Estimates for ideal, clean interfaces

1. TaN (10-10) [P-62m] with a Pb (100) overlayer: surrogate r2SCAN+rVV10 ideal work of separation (W$_{sep}$) 2.05 J/m2